- CdS/In$_{0.6875}$Al$_{0.3125}$As$_{0.5}$Sb$_{0.5}$ interface, coherently strained to (001)-oriented AlSb: ML-HSE06 + spin-orbit coupling (remark: this method failed a lab check) hole barrier from the first layer into the second -1.40 eV
- Hg$_{0.25}$Mg$_{0.6875}$Cd$_{0.0625}$S$_{0.5}$Se$_{0.5}$/InAs$_{0.625}$P$_{0.375}$ interface, coherently strained to (001)-oriented InP: ML-HSE06 + spin-orbit coupling (remark: this method failed a lab check) hole barrier from the first layer into the second -1.27 eV
- In0.1875Ga0.8125As0.9375P0.0625/MgSe on InP(001): ML-HSE06 + spin-orbit coupling (remark: this method failed a lab check) hole barrier from the first layer into the second 1.90 eV
- InAs/In0.75Ga0.25P on GaP0.375Sb0.625(001): ML-HSE06 + spin-orbit coupling (remark: this method failed a lab check) hole barrier from the first layer into the second 0.53 eV
- In$_{0.75}$Al$_{0.25}$P/Zn$_{0.5625}$Mg$_{0.4375}$Se interface, coherently strained to (001)-oriented InP: ML-HSE06 + spin-orbit coupling (remark: this method failed a lab check) hole barrier from the first layer into the second 0.67 eV
- GaN/Mg$_{0.125}$Zn$_{0.875}$O interface, coherently strained to (0001)-oriented GaN: ML-HSE06 + spin-orbit coupling (remark: this method failed a lab check) hole barrier from the first layer into the second 0.00 eV
- In$_{0.9375}$Al$_{0.0625}$As$_{0.9375}$Sb$_{0.0625}$/InAs$_{0.375}$P$_{0.625}$ interface, coherently strained to (001)-oriented GaSb: ML-HSE06 + spin-orbit coupling (remark: this method failed a lab check) hole barrier from the first layer into the second 0.17 eV
- InP/In$_{0.1875}$Ga$_{0.8125}$As$_{0.1875}$Sb$_{0.8125}$ interface, coherently strained to (001)-oriented InP: ML-HSE06 + spin-orbit coupling (remark: this method failed a lab check) hole barrier from the first layer into the second -1.19 eV
- GaSb/In$_{0.75}$Al$_{0.25}$As$_{0.0625}$P$_{0.9375}$ interface, coherently strained to (110)-oriented InP: ML-HSE06 + spin-orbit coupling (remark: this method failed a lab check) hole barrier from the first layer into the second 1.37 eV
- In$_{0.125}$Al$_{0.0625}$Ga$_{0.8125}$As/In$_{0.375}$Al$_{0.625}$As interface, coherently strained to (001)-oriented GaAs: ML-HSE06 + spin-orbit coupling (remark: this method failed a lab check) hole barrier from the first layer into the second 0.21 eV
- Hg0.125Zn0.875S0.1875Se0.8125/In0.5Al0.5As0.625P0.375 on AlAs0.4375Sb0.5625(001): ML-HSE06 + spin-orbit coupling (remark: this method failed a lab check) hole barrier from the first layer into the second -0.31 eV
- CdSe$_{0.75}$Te$_{0.25}$/Hg$_{0.6875}$Cd$_{0.3125}$Se interface, coherently strained to (110)-oriented GaSb: ML-HSE06 + spin-orbit coupling (remark: this method failed a lab check) hole barrier from the first layer into the second -0.10 eV
- Si0.25Ge0.75/Si0.875Sn0.125 on Ge(001): ML-HSE06 + spin-orbit coupling (remark: this method failed a lab check) hole barrier from the first layer into the second 0.25 eV
- In0.9375Ga0.0625As/In0.125Al0.875As on GaSb(001): ML-HSE06 + spin-orbit coupling (remark: this method failed a lab check) hole barrier from the first layer into the second 0.15 eV
- In$_{0.25}$Ga$_{0.75}$P/In$_{0.125}$Ga$_{0.875}$P interface, coherently strained to (001)-oriented Al$_{0.125}$Ga$_{0.875}$P: ML-HSE06 + spin-orbit coupling (remark: this method failed a lab check) hole barrier from the first layer into the second 0.05 eV
- Al$_{0.25}$Ga$_{0.75}$N/Cd$_{0.25}$Zn$_{0.75}$O interface, coherently strained to (0001)-oriented AlN: ML-HSE06 + spin-orbit coupling (remark: this method failed a lab check) hole barrier from the first layer into the second -0.47 eV
- In$_{0.6875}$Ga$_{0.3125}$As$_{0.625}$Sb$_{0.375}$/In$_{0.3125}$Al$_{0.6875}$As$_{0.4375}$Sb$_{0.5625}$ interface, coherently strained to (001)-oriented AlSb: ML-HSE06 + spin-orbit coupling (remark: this method failed a lab check) hole barrier from the first layer into the second 0.18 eV
- AlSb/In$_{0.4375}$Al$_{0.5625}$As$_{0.9375}$Sb$_{0.0625}$ interface, coherently strained to (001)-oriented In$_{0.3125}$Al$_{0.6875}$As$_{0.4375}$Sb$_{0.5625}$: ML-HSE06 + spin-orbit coupling (remark: this method failed a lab check) hole barrier from the first layer into the second 0.33 eV
- In$_{0.3125}$Al$_{0.4375}$Ga$_{0.25}$As$_{0.625}$Sb$_{0.375}$/AlAs$_{0.0625}$Sb$_{0.9375}$ interface, coherently strained to (001)-oriented GaSb: ML-HSE06 + spin-orbit coupling (remark: this method failed a lab check) hole barrier from the first layer into the second 0.03 eV
- GaAs/In$_{0.3125}$Al$_{0.375}$Ga$_{0.3125}$P interface, coherently strained to (001)-oriented AlP: ML-HSE06 + spin-orbit coupling (remark: this method failed a lab check) hole barrier from the first layer into the second 0.79 eV
- MgS$_{0.375}$Te$_{0.625}$/Al$_{0.25}$Ga$_{0.75}$As$_{0.875}$Sb$_{0.125}$ interface, coherently strained to (001)-oriented InAs: ML-HSE06 + spin-orbit coupling (remark: this method failed a lab check) hole barrier from the first layer into the second -1.14 eV
- In0.875Al0.125As/In0.25Al0.75As0.1875Sb0.8125 on InAs(001): ML-HSE06 + spin-orbit coupling (remark: this method failed a lab check) hole barrier from the first layer into the second -0.32 eV
- Hg$_{0.6875}$Mg$_{0.3125}$Se/AlAs$_{0.8125}$P$_{0.1875}$ interface, coherently strained to (110)-oriented GaAs: ML-HSE06 + spin-orbit coupling (remark: this method failed a lab check) hole barrier from the first layer into the second 0.23 eV
- In$_{0.3125}$Al$_{0.1875}$Ga$_{0.5}$Sb/InAs interface, coherently strained to (001)-oriented InAs: ML-HSE06 + spin-orbit coupling (remark: this method failed a lab check) hole barrier from the first layer into the second 0.66 eV